Learned estimates of DFT results for materials that may not exist

Within ML-r²SCAN+rVV10, C11H10Cl2N2O9 [P21212] is found to have a hole mass of 10 m_e.

Within ML-r2SCAN meta-GGA, LaSn3W3F21 [Pc] is found to have a hole mass of 16 m_e.